- a-Co0.6Mg0.4O0.95N0.24 on top of GaN: ML-r2SCAN with hybrid band edges (remark: a learned potential made the glass; this method failed a lab check) conduction band offset (barrier for electrons) 0.9 eV
- amorphous Hf0.7Sc0.3O1.85 on monolayer MoS2: ML-r2SCAN with hybrid band edges (remark: a learned potential made the glass; this method failed a lab check) conduction band offset (barrier for electrons) 2.5 eV
- a-Nd0.6Y0.4O1.5 on top of GaN: ML-r2SCAN with hybrid band edges (remark: a learned potential made the glass; this method failed a lab check; 4f levels left out) conduction band offset (barrier for electrons) 1.4 eV
- a-Sn0.9Al0.1O1.19N0.51 on top of 4H-SiC: ML-r2SCAN with hybrid band edges (remark: a learned potential made the glass; this method failed a lab check) conduction band offset (barrier for electrons) -1.5 eV
- amorphous ZnO on Ge: ML-r2SCAN with hybrid band edges (remark: a learned potential made the glass; this method failed a lab check) conduction band offset (barrier for electrons) 0.0 eV
- a-Mg2Sc2O5 on top of InAlAs2: ML-r2SCAN with hybrid band edges (remark: a learned potential made the glass; this method failed a lab check) conduction band offset (barrier for electrons) 1.8 eV
- a-Sr2P2O7 on top of GaN: ML-r2SCAN with hybrid band edges (remark: a learned potential made the glass; this method failed a lab check) conduction band offset (barrier for electrons) 3.2 eV
- a-ScN on top of single-layer MoSe2: ML-r2SCAN with hybrid band edges (remark: a learned potential made the glass; this method failed a lab check) conduction band offset (barrier for electrons) 0.9 eV
- a-Ba0.9Al0.1O1.05 on top of GaN: ML-r2SCAN with hybrid band edges (remark: a learned potential made the glass; this method failed a lab check) conduction band offset (barrier for electrons) 0.9 eV
- amorphous Ti0.7Si0.3O2 on Si: ML-r2SCAN with hybrid band edges (remark: a learned potential made the glass; this method failed a lab check) conduction band offset (barrier for electrons) 0.5 eV
- amorphous Ta0.8Si0.2O2.4 on Si: ML-r2SCAN with hybrid band edges (remark: a learned potential made the glass; this method failed a lab check) conduction band offset (barrier for electrons) 0.7 eV
- amorphous Al2Ge2O7 on SiGe3: ML-r2SCAN with hybrid band edges (remark: a learned potential made the glass; this method failed a lab check) conduction band offset (barrier for electrons) 1.5 eV
- amorphous Sm0.6Al0.4O1.5 on 4H-SiC: ML-r2SCAN with hybrid band edges (remark: a learned potential made the glass; this method failed a lab check; 4f levels left out) conduction band offset (barrier for electrons) 0.5 eV
- amorphous Al0.9Sr0.1O1.05P0.26 on 4H-SiC: ML-r2SCAN with hybrid band edges (remark: a learned potential made the glass; this method failed a lab check) conduction band offset (barrier for electrons) 0.9 eV
- a-Hf0.6Ho0.4O1.8 on top of Si: ML-r2SCAN with hybrid band edges (remark: a learned potential made the glass; this method failed a lab check; 4f levels left out) conduction band offset (barrier for electrons) 1.6 eV
- a-Y0.8Zr0.2O0.97N0.42 on top of Ge: ML-r2SCAN with hybrid band edges (remark: a learned potential made the glass; this method failed a lab check) conduction band offset (barrier for electrons) 1.8 eV
- amorphous Ti2Ta2O9 on 4H-SiC: ML-r2SCAN with hybrid band edges (remark: a learned potential made the glass; this method failed a lab check) conduction band offset (barrier for electrons) 0.0 eV
- amorphous Ga0.6Si0.4O1.7 on 4H-SiC: ML-r2SCAN with hybrid band edges (remark: a learned potential made the glass; this method failed a lab check) conduction band offset (barrier for electrons) 0.2 eV
- a-CaO on top of Ge: ML-r2SCAN with hybrid band edges (remark: a learned potential made the glass; this method failed a lab check) conduction band offset (barrier for electrons) 2.0 eV
- a-NbO1.82N0.45 on top of single-layer MoS2: ML-r2SCAN with hybrid band edges (remark: a learned potential made the glass; this method failed a lab check) conduction band offset (barrier for electrons) 0.2 eV
- a-TiO2 on top of AlGaAs2: ML-r2SCAN with hybrid band edges, after melting in r2SCAN (remark: this method failed a lab check) conduction band offset (barrier for electrons) -0.2 eV
- amorphous Ge0.7Sr0.3O1.7 on monolayer WS2: ML-r2SCAN with hybrid band edges (remark: a learned potential made the glass; this method failed a lab check) conduction band offset (barrier for electrons) 1.1 eV
- a-InPO4 on top of 4H-SiC: ML-r2SCAN with hybrid band edges (remark: a learned potential made the glass; this method failed a lab check) conduction band offset (barrier for electrons) 0.1 eV
- amorphous B0.5La0.5O0.91N0.39 on InP: ML-r2SCAN with hybrid band edges (remark: a learned potential made the glass; this method failed a lab check) conduction band offset (barrier for electrons) 2.6 eV